Estimates for ideal, clean interfaces

ML-estimated r2SCAN+rVV10 predicts that Pm-3m LuMg(110) on F-43m CdTe(110) (remark: this method failed a lab check: work of separation) has a separation work of 1.5 J m⁻².

ML-estimated r2SCAN+rVV10 predicts that a film of Al3Sc(111) on LiAlO2(100) (remark: this method failed a lab check: a work of adhesion's change between two substrates) has an ideal work of separation (W_sep) of 0.8 J m⁻².